Machine-learning estimates, not calculations

When a Pd-for-Si substitution neighboring a Zr-for-C substitution (PdSi–ZrC) in 4H-silicon carbide is calculated with surrogate DFT-HSE06, the binding energy (positive if they attract) (Pd_Si(-1) + Zr_C(0) → Pd_Si–Zr_C(-1)) is 1.16 eV.
When Sn diffusing interstitially in garnet YAG (charge state 0) is calculated with estimated DFT-HSE06, the migration barrier is 0.73 eV.
When C on O's site next to Ni on Y's site in cubic Y2O3 (space group Ia-3) is calculated with ML-estimated DFT-HSE06 (remark: shallow levels aren't counted), the transition level above valence band (-2/-3) is 4.4 eV.
When a C-for-Si substitution neighboring a Ga-for-O substitution (CSi–GaO) in α-quartz silica (space group P3221, no. 154) is calculated with surrogate DFT-HSE06 (remark: shallow levels aren't counted), the transition level above valence band (0/-1) is 4.76 eV.
We ran estimated DFT-HSE06 on an Al-for-Ti substitution neighboring Fe at an interstitial site (Al_{Ti}–Fe_{i}) in anatase titanium dioxide and found that its binding energy (positive if they attract) (Al_Ti(-1) + Fe_i(+3) → Al_Ti–Fe_i(+2)) is 0.7 eV.
We ran ML-predicted DFT-HSE06 on a Cd-for-Ga substitution neighboring Ni at an interstitial site (Cd_{Ga}–Ni_{i}) in zinc-blende gallium phosphide (remark: shallow levels aren't counted) and found that its transition level above valence band (0/-1) is 0.97 eV.
When a Ba-for-W substitution neighboring a Si-for-W substitution (BaW–SiW) in 2H-tungsten disulfide (space group P63/mmc, no. 194) is calculated with ML-DFT-HSE06 (remark: shallow levels aren't counted), the transition level below conduction band (-1/-2) is 0.71 eV.
We ran ML-estimated DFT-HSE06 on a Se-for-O substitution neighboring a Ti-for-Si substitution (SeO–TiSi) in sinoite (disilicon dinitride oxide) (remark: shallow levels aren't counted) and found that its transition level above valence band (+2/+1) is 0.62 eV.
We ran estimated DFT-HSE06 on a Ga-for-Mg substitution neighboring Be at an interstitial site (Ga_{Mg}–Be_{i}) in magnesium oxide (space group Fm-3m, no. 225) (remark: shallow levels aren't counted) and found that its transition level above valence band (+3/+1) is 4.22 eV.
When a F-for-O substitution neighboring a Ni-for-Zr substitution (FO–NiZr) in monoclinic zirconium dioxide is calculated with ML-estimated DFT-HSE06 (remark: shallow levels aren't counted), the transition level above valence band (-1/-2) is 4.76 eV.
When a Na-for-B substitution neighboring a Na-for-B substitution (NaB–NaB) in cubic boron arsenide (space group F-43m, no. 216) is calculated with surrogate DFT-HSE06, the binding energy (positive if they attract) (Na_B(0) + Na_B(0) + h⁺ → Na_B–Na_B(+1)) is 1.43 eV.
When As on N's site next to Li on Si's site in β-Si3N4 (space group P63/m) is calculated with ML-estimated DFT-HSE06, the binding energy (positive if they attract) (As_N(+1) + Li_Si(0) → As_N–Li_Si(+1)) is 5.09 eV.
We ran estimated DFT-r2SCAN on Al diffusing interstitially in tetragonal STO (charge state +3) and found that its migration barrier is 0.82 eV.
When C on O's site next to interstitial Cr in ceria (CeO2) (space group Fm-3m) is calculated with surrogate DFT-HSE06, the binding energy (positive if they attract) (C_O(+2) + Cr_i(+2) → C_O–Cr_i(+4)) is 0.76 eV.
When migration of the As_{O}–V_{O} pair in corundum aluminum oxide (charge state +1) is calculated with ML-DFT-HSE06, the migration barrier is 3.07 eV.
We ran estimated DFT-HSE06 on a Te substitutional neighboring O at an interstitial site (Te_{Ge}–O_{i}) in diamond-cubic germanium and found that its binding energy (positive if they attract) (Te_Ge(+2) + O_i(0) → Te_Ge–O_i(+2)) is 0.11 eV.
When a Sb-for-Ge substitution neighboring H at an interstitial site (Sb_{Ge}–H_{i}) in zinc-blende Si0.5Ge0.5 (space group F-43m, no. 216) (an ordered alloy) is calculated with ML-predicted DFT-HSE06, the binding energy (positive if they attract) (Sb_Ge(+1) + H_i(-1) → Sb_Ge–H_i(0)) is 0.63 eV.
When a Nb-for-Al substitution neighboring a Zr-for-Al substitution (NbAl–ZrAl) in wurtzite aluminum nitride (space group P63mc, no. 186) is calculated with estimated DFT-HSE06 (remark: shallow levels aren't counted), the transition level above valence band (+3/+2) is 2.31 eV.
We ran ML-DFT-HSE06 on a Sc-for-Zr substitution neighboring Mn at an interstitial site (Sc_{Zr}–Mn_{i}) in ordered Hf0.5Zr0.5O2 (space group Pc, no. 7) (an ordered alloy) (remark: shallow levels aren't counted) and found that its transition level above valence band (+4/+3) is 1.1 eV.
We ran estimated DFT-HSE06 on a C-for-S substitution neighboring a Na-for-Zn substitution (CS–NaZn) in zinc-blende ZnS (remark: shallow levels aren't counted) and found that its transition level above valence band (+1/-1) is 0.9 eV.
We ran ML-DFT-r2SCAN on Re diffusing interstitially in zircon-type hafnium silicate (charge state +1) and found that its migration barrier is 1.34 eV.
We ran ML-estimated DFT-HSE06 on interstitial Mn next to interstitial N in diamond cubic Si (space group Fd-3m) and found that its binding energy (positive if they attract) (Fermi level at mid-gap) is 2.12 eV.
When W on Hf's site next to interstitial Ni in monoclinic HfO2 (space group P21/c) is calculated with ML-DFT-HSE06 (remark: shallow levels aren't counted), the transition level above valence band (0/-1) is 4.65 eV.
When Si on O's site next to interstitial F in wurtzite ZnO (space group P63mc) is calculated with estimated DFT-HSE06 (remark: shallow levels aren't counted), the transition level above valence band (+5/+3) is 0.58 eV.
When migration of the La_{Zn}–V_{Zn} pair in zinc-blende ZnTe (charge state -1) is calculated with ML-DFT-r2SCAN, the migration barrier is 1.63 eV.
When an Ag-for-Ga substitution neighboring a Si-for-O substitution (AgGa–SiO) in monoclinic gallium(III) oxide is calculated with estimated DFT-HSE06, the binding energy (positive if they attract) (Ag_Ga(-2) + Si_O(0) → Ag_Ga–Si_O(-2)) is 0.61 eV.
When Sn on W's site next to a vacancy of W in 2H-WSe2 (space group P63/mmc) is calculated with ML-DFT-HSE06, the binding energy (positive if they attract) (between neutral defects) is 0.87 eV.
We ran ML-estimated DFT-HSE06 on a C-for-La substitution neighboring a Ca-for-La substitution (CLa–CaLa) in hexagonal lanthana (remark: shallow levels aren't counted) and found that its transition level above valence band (-4/-6) is 4.5 eV.
We ran surrogate DFT-HSE06 on a Lu-for-In substitution neighboring Co at an interstitial site (Lu_{In}–Co_{i}) in IGZO (space group P2/m, no. 10) (an ordered alloy) (remark: shallow levels aren't counted) and found that its transition level below conduction band (+3/+2) is 2.64 eV.
When a Li-for-In substitution neighboring a Si-for-In substitution (LiIn–SiIn) in bixbyite indium(III) oxide is calculated with ML-DFT-HSE06, the binding energy (positive if they attract) (Li_In(+1) + Si_In(+1) → Li_In–Si_In(+2)) is 0.84 eV.
We ran estimated DFT-HSE06 on a C-for-Ga substitution neighboring a Ga interstitial (C_{Ga}–Ga_{i}) in alpha-gallium nitride (remark: shallow levels aren't counted) and found that its transition level above valence band (+4/+2) is 0.95 eV.
We ran estimated DFT-HSE06 on Al diffusing interstitially in hexagonal boron nitride (charge state -1) and found that its migration barrier is 0.36 eV.